Machine-learning estimates for real and hypothetical materials (not first-principles results).

With ML-DFT (r2SCAN), we obtain for La4Zn2O (P42_12) a formation energy from the elements of -1.0 eV per atom.
With ML-DFT (r2SCAN), we obtain for SrBiGaO4 (Cmcm) an average electron effective mass of 0.6 m₀.
With ML-DFT (r2SCAN), we obtain for a-SiZrON (29.7 at.% Si, 4.4 at.% Zr, 61.3 at.% O and 4.6 at.% N) (remark: a learned potential made the glass) a static relative permittivity of 5.1.
Calculations on TiAl(101) on top of KMgF3(110) with ML-r2SCAN+rVV10 with HSE06 band edges yield an n-type barrier height of 2.7 eV.
Calculations on a-SiAlON (29.6 at.% Si, 5.6 at.% Al, 58.9 at.% O and 5.8 at.% N) with ML-r2SCAN with HSE06's shift (remark: a learned potential made the glass; this method failed a lab check) yield an estimated optical gap E_opt from Tauc extrapolation of 6.5 eV.
Calculations on orthorhombic NiGe(101) grown on orthorhombic GdAlO3(100) with ML-r2SCAN+rVV10 (remark: this method failed a lab check) yield a work of interfacial separation of 1.3 J/m2.
Calculations on Hf6Nb6Cu9S3N14 (P63/mmc) with ML-DFT (r2SCAN) yield a bulk resistivity at room temperature of 71 uOhm cm.
With ML-DFT (r2SCAN), we obtain for ScIn3O6 (Ia-3) an ε_s of 12.
With ML-DFT (r2SCAN), we obtain for Sr2Ho3Ni4Ge10 (P4/mbm) a B_0 of 92 GPa.
Calculations on K3Li21B16O36 (P1) with ML-hybrid DFT (HSE06) yield an optical permittivity ε_opt of 2.3.
Calculations on Re3Tc deposited on a-HfO2 with ML-DFT (r2SCAN) (remark: a learned potential made the glass) yield an unrelaxed work of adhesion of 2.7 J/m2.
With ML-r2SCAN with hybrid band edges, we obtain for a-Dy2O3 in contact with 1L MoTe2 (remark: a learned potential made the glass; this method failed a lab check; 4f levels left out) a conduction band offset (barrier for electrons) of 2.7 eV.
With ML-r2SCAN with HSE06 band edges, we obtain for Nb on Ti's site in Ca2Ti3O8 (C2/m) (in the growth that favours it most) (remark: further charges may be stable) a defect formation enthalpy with the Fermi energy at midgap of -0.7 eV.
Calculations on LaMnSe3 (Pnma) with ML-hybrid DFT (HSE06) yield an estimated bandgap energy of 0.0 eV.
With ML-DFT (r2SCAN), we obtain for a neutral vacant germanium site (VGe) in ScNi6Ge6 (Immm) (at the Ge-rich extreme) a formation enthalpy of 0.9 eV.
Calculations on TiAl(101) on WO3(001) (monoclinic tungsten trioxide structure) with ML-r2SCAN+rVV10 with HSE06 band edges yield an n-type barrier height of 0.0 eV.
With ML-HSE06 + SOC, we obtain for the junction between In0.5Al0.1875Ga0.3125As and Ga0.5625Al0.4375As (substrate: AlP0.5Sb0.5(001)) (remark: this method failed a lab check) a barrier height for holes going from In0.5Al0.1875Ga0.3125As to Al0.4375Ga0.5625As of 0.1 eV.
With ML-DFT (r2SCAN), we obtain for GeIr3Al4 (I4/mmm) a B_0 of 191 GPa.
Calculations on KLu2CuO4 (P-3m1) with ML-DFT (r2SCAN) yield an ε_s of 11.
With ML-DFT (r2SCAN), we obtain for a dilute Mn impurity in face-centered cubic hafnium metal an enthalpy of solution from the pure element of 0.4 eV.
Calculations on Al2Cu5AsO8 (P2) with ML-DFT (r2SCAN) (remark: without LO-TO splitting) yield a highest-frequency Γ mode without LO–TO splitting of 767 1/cm.
Calculations on the boron–ruthenium anti-site defect pair in Ru2B (Fddd) (charge: 0) with ML-DFT (r2SCAN) yield an energy cost of swapping two nearby atoms of 4.6 eV.
With ML-r2SCAN+rVV10, we obtain for RbEr4Bi3Se8 (P-6m2) a formation energy from the elements of -1.5 eV per atom.
Calculations on BaSrInSbO6 (F-43m) with ML-DFT (r2SCAN) yield a valence-band hole effective mass of 2.0 m₀.
Calculations on a film of cubic SrMg(111) on hexagonal MnTe(10-12) with ML-r2SCAN+rVV10 with HSE06 band edges (remark: this method failed a lab check) yield an n-type barrier height of 0.4 eV.
Calculations on Va_O migration in C6H6N2O8U (Pc) (ion charge: -2, path: the easiest) with ML-HSE06 on a learned potential's paths yield a diffusion barrier of 0.9 eV.
Calculations on amorphous Ge19Sb10Te71 with ML-r2SCAN+D3 (remark: a learned potential made the glass) yield an estimated electronic band gap ignoring tail states of 0.9 eV.
With ML-r2SCAN+rVV10, we obtain for amorphous calcium titanium oxide (Ca0.6Ti0.4O1.4) (remark: a learned potential made the glass) a ΔE_f of -3.3 eV per atom.
Calculations on a boron atom occupying a germanium lattice site (BGe) in SrCu2GeS4 (P3_221) (at the chemical potential limit most favorable to the defect) with ML-r2SCAN with HSE06 band edges (remark: further charges may be stable) yield a defect formation enthalpy with the Fermi energy at midgap of 0.2 eV.
Calculations on YTi3AlB5 (P-6m2) with ML-DFT (r2SCAN) yield a shear modulus of 144 GPa.
With ML-r2SCAN with HSE06 band edges, we obtain for ErS on InAlP2(110) (remark: this method failed a lab check; 4f levels left out) an n-type barrier height of 1.1 eV.
Calculations on a neutral vacant dysprosium site (VDy) in K3Dy2YTe6 (C2/m) (at the Dy-rich extreme) with ML-r2SCAN+rVV10 yield a formation enthalpy of 7.4 eV.